* CaAg<sub>2</sub>S<sub>2</sub>(112) (space group Pnma), from the bulk band edges: ML-r2SCAN ionization energy 5.23 eV
* Lu<sub>6</sub>Sn<sub>4</sub>O<sub>17</sub>(010) (space group P2/c), from the bulk band edges: ML-r2SCAN ionization energy 6.48 eV
* Mn<sub>2</sub>GaTaO<sub>6</sub>(0001) (space group R3), from the bulk band edges: ML-r2SCAN+U ionization energy 5.08 eV
* Na3BiCl6 (space group P42/m), (101) surface, from the bulk band edges: ML-HSE06 ionization energy 7.44 eV
* aluminum metaphosphate(012) (space group P2<sub>1</sub>/c), from the bulk band edges: ML-HSE06 ionization energy 9.68 eV
* ZrP<sub>3</sub>O<sub>6</sub>(10-11) (space group R-3), from the bulk band edges: ML-HSE06 ionization energy 6.42 eV
* InAs<sub>3</sub>O<sub>9</sub>(11-1) (space group Cc), from the bulk band edges: ML-r2SCAN ionization energy 8.97 eV
* platinum dinitrate(100) (space group P2<sub>1</sub>/c), from the bulk band edges: ML-r2SCAN+rVV10 ionization energy 7.23 eV
* Ba<sub>2</sub>Pd(VO<sub>4</sub>)<sub>2</sub>(112) (space group C2/m), from the bulk band edges: ML-r2SCAN ionization energy 5.92 eV
* Sr2RuF8 (space group C2/m), (110) surface, from the bulk band edges: ML-r2SCAN ionization energy 5.74 eV
* Ag<sub>2</sub>HfTe<sub>3</sub>(20-1) (space group C2/m), from the bulk band edges: ML-r2SCAN+rVV10 ionization energy 5.07 eV
* Li<sub>2</sub>MgO<sub>2</sub>(001) (space group P4<sub>2</sub>/nmc), from the bulk band edges: ML-HSE06 ionization energy 5.35 eV
* Rb<sub>7</sub>Se<sub>2</sub>F<sub>21</sub>(011) (space group P2<sub>1</sub>2<sub>1</sub>2<sub>1</sub>), from the bulk band edges: ML-HSE06 ionization energy 8.41 eV
* ordered Hg<sub>0.4</sub>Cd<sub>0.6</sub>Se(101) (space group C2), from the bulk band edges: ML-HSE06 ionization energy 6.04 eV
* MnAl<sub>4</sub>WO<sub>10</sub>(113) (space group P4/mmm), from the bulk band edges: ML-HSE06 ionization energy 6.51 eV
* Cu<sub>2</sub>(OH)<sub>3</sub>Br(100) (space group P2<sub>1</sub>/m), from the bulk band edges: ML-HSE06 ionization energy 6.72 eV
* vanadium(V) oxide(100) (space group P-43m), from the bulk band edges: ML-HSE06 ionization energy 9.44 eV
* KGd<sub>2</sub>CuS<sub>4</sub>(130) (space group Cmcm), from the bulk band edges: ML-r2SCAN ionization energy 4.40 eV
* Sr3SiO (space group I4/mcm), (001) surface, from the bulk band edges: ML-HSE06 ionization energy 2.41 eV
* LiCuSnS3 (space group Cc), (111) surface, from the bulk band edges: ML-r2SCAN ionization energy 5.16 eV
* Rb2In2SnO6 (space group C2/m), (001) surface, from the bulk band edges: ML-r2SCAN ionization energy 2.16 eV
* KLuF4 (space group I41/amd), (112) surface, from the bulk band edges: ML-r2SCAN ionization energy 8.73 eV
* NaFeO2 (space group Pna21), (010) surface, from the bulk band edges: ML-HSE06 ionization energy 6.44 eV
* BaCu<sub>2</sub>Ti<sub>2</sub>O<sub>7</sub>(010) (space group Imm2), from the bulk band edges: ML-r2SCAN ionization energy 5.60 eV
* CuBiO(InO<sub>3</sub>) (space group Pnma), (001) surface, from the bulk band edges: ML-r2SCAN ionization energy 5.25 eV
* DyMo<sub>2</sub>SbO<sub>9</sub>(113) (space group C2/c), from the bulk band edges: ML-r2SCAN (remark: 4f levels left out) ionization energy 7.56 eV
* BaBeP<sub>2</sub>O<sub>7</sub>(001) (space group P-1), from the bulk band edges: ML-HSE06 ionization energy 8.12 eV
* KCdGeAs2 (space group P-1), (011) surface, from the bulk band edges: ML-r2SCAN ionization energy 3.38 eV
* Mg<sub>2</sub>Al<sub>2</sub>Ti<sub>5</sub>O<sub>15</sub>(10-10) (space group P3m1), from the bulk band edges: ML-HSE06 ionization energy 7.86 eV
* K<sub>3</sub>IrF<sub>7</sub>(110) (space group P4/mbm), from the bulk band edges: ML-HSE06 ionization energy 6.16 eV
* Fr2MnBr4 (space group P21/m), (100) surface, from the bulk band edges: ML-r2SCAN+rVV10 ionization energy 5.53 eV
* tin(II) fluoride(014) (space group P2<sub>1</sub>2<sub>1</sub>2<sub>1</sub>), from the bulk band edges: ML-HSE06 ionization energy 6.28 eV